Surrogate-model predictions

Within estimated r²SCAN+rVV10, a film of monoclinic MoO₂(100) on tetragonal FePt(100) is found to have an interface separation energy of 2.26 J m⁻².
Within estimated r²SCAN+rVV10, a film of cubic MgPd(110) on orthorhombic KO(010) (remark: this method failed a lab check: work of separation) is found to have an interface separation energy of 0.61 J m⁻².
Within estimated r²SCAN+rVV10, P42/mnm SnO2(101) on R-3m Ba3V2O8(0001) is found to have an interface separation energy of 0.77 J m⁻².
Within estimated r²SCAN+rVV10, a film of rhombohedral Pt₂Te₃(0001) on cubic Rb₂S(111) (remark: this method failed a lab check: work of separation) is found to have an interface separation energy of 0.26 J m⁻².
Zr(0001) on Ga2O3(010) (β-gallia structure) was studied in estimated r²SCAN+rVV10 (remark: this method failed a lab check: a work of adhesion's change between two substrates), where its work of interfacial separation per unit area equals 4.22 J m⁻².
Within estimated r²SCAN+rVV10, a film of TiAl3-type NbGa₃(001) on monoclinic Pd₇Se₂(101̄) is found to have an interface separation energy of 3.17 J m⁻².
Within estimated r²SCAN+rVV10, a film of cubic YB₁₂(110) on orthorhombic NaAlF₄(010) (remark: this method failed a lab check: work of separation) is found to have an interface separation energy of 0.72 J m⁻².
Within estimated r²SCAN+rVV10, a Mg(0001)/SrO(110) (rock salt type) stack (remark: this method failed a lab check: a work of adhesion's change between two substrates) is found to have a work of interfacial separation per unit area of 1.34 J m⁻².
Within estimated r²SCAN+rVV10, a film of hexagonal MgB₂(101̄1) on hexagonal Ho(101̄0) is found to have an interface separation energy of 2.84 J m⁻².
a film of tetragonal Pt₂Si(112) on rhombohedral ScCl₃(0001) was studied in estimated r²SCAN+rVV10 (remark: this method failed a lab check: work of separation), where its interface separation energy equals 0.29 J m⁻².
Within estimated r²SCAN+rVV10, Fd-3m YNi2(100) on P63/mmc K3Sb(0001) (remark: this method failed a lab check: work of separation) is found to have an interface separation energy of 0.9 J m⁻².
Within estimated r²SCAN+rVV10, I4/mmm Hf3Te2(001) on P41212 TeO2(100) (remark: this method failed a lab check: work of separation) is found to have an interface separation energy of 0.25 J m⁻².
a film of orthorhombic VB(010) on cubic Fe₄N(100) was studied in estimated r²SCAN+rVV10, where its interface separation energy equals 5.72 J m⁻².
a film of hexagonal Sc₅Ge₃(0001) on hexagonal TaSi₂(0001) was studied in estimated r²SCAN+rVV10, where its interface separation energy equals 3.05 J m⁻².
Within estimated r²SCAN+rVV10, a film of antifluorite Be₂C(111) on tetragonal AgGaSe₂(103) is found to have an interface separation energy of 0.6 J m⁻².
a film of trigonal Ag₂F(011̄1) on hexagonal Zn(0001) was studied in estimated r²SCAN+rVV10, where its interface separation energy equals 1.18 J m⁻².